Estimated by a model fitted to DFT

ML-estimated HSE06 predicts that Lu on Hf's site next to N on O's site in monoclinic HfO2 (remark: shallow levels aren't counted) has a ε(+1/-2) above the valence band maximum of 2.08 eV. ML-estimated HSE06 gives substitutional Mo on the Zr sublattice next to a Cr interstitial in monoclinic ZrO2 (remark: shallow levels aren't counted) a transition level above valence band (+2/+1) of 3.02 eV. ML-HSE06 gives the Hf_Si-P_Si pair in β-Si3N4 (space group P63/m) (remark: shallow levels aren't counted) a ε(-2/-3) above the valence band maximum of 4.89 eV. ML-HSE06 predicts that sulfur on the silicon site next to interstitial hydrogen in zinc-blende SiGe (an ordered alloy) (remark: shallow levels aren't counted) has a transition level above valence band (+1/0) of 0.86 eV. surrogate HSE06 predicts that the first-neighbour pair formed by Ba occupying one In site and one C atom in place of a host O atom in bixbyite In2O3 (space group Ia-3) (remark: shallow levels aren't counted) has a thermodynamic +5/+3 level above the valence band of 1.96 eV. ML-HSE06 gives As at a B site next to In substituting for B in h-BN (space group P63/mmc) (remark: shallow levels aren't counted) a transition level for 0/-1 relative to the VBM of 4.79 eV. ML-estimated HSE06 predicts that the As_O-Sn_Ga pair in β-Ga2O3 (remark: shallow levels aren't counted) has a +4/+2 level, VBM-referenced of 1.23 eV. ML-HSE06 predicts that Zn on Ga's site next to interstitial Cl in zinc-blende GaAs (space group F-43m) (remark: shallow levels aren't counted) has a (-1/-2) level measured from the valence band maximum of 1.09 eV. ML-estimated HSE06 predicts that a vacancy of Zr next to a vacancy of Zr in HfZrO4 (space group Pc) (an ordered alloy) (remark: shallow levels aren't counted) has a transition level above valence band (-1/-2) of 1.57 eV. surrogate HSE06 predicts that the first-neighbour pair formed by interstitial Ni and Cl substituting for O in A-La2O3 (remark: shallow levels aren't counted) has a +4/+3 level relative to the VBM of 0.73 eV. estimated HSE06 predicts that the O_N-Ta_Al pair in wurtzite AlN (space group P63mc) (remark: shallow levels aren't counted) has a ε(+3/+2) − E_V of 2.64 eV. ML-estimated HSE06 predicts that a nearest-neighbor pair of Zr on the Ga site and C at a Ga site in wurtzite GaN (remark: shallow levels aren't counted) has a ε(+1/0) above the valence band maximum of 2.98 eV. ML-HSE06 gives the first-neighbour pair formed by substitutional Ag on the Si site and substitutional Y on the Zr site in zircon, ZrSiO4 (remark: shallow levels aren't counted) a (-2/-3) level measured from the valence band maximum of 2.52 eV. ML-estimated HSE06 predicts that Li on C's site next to interstitial H in diamond (remark: shallow levels aren't counted) has a E(+1/0) − E_VBM of 0.74 eV. surrogate HSE06 gives the 1NN complex of the Zn-on-Si substitution with the Be_Si substitutional defect in orthorhombic Si2N2O (remark: shallow levels aren't counted) a location of ε(-2/-3) above the valence band edge of 2.68 eV. ML-predicted HSE06 gives Au on Si's site next to interstitial Ni in silicon (remark: shallow levels aren't counted) a transition level above valence band (+1/0) of 0.2 eV.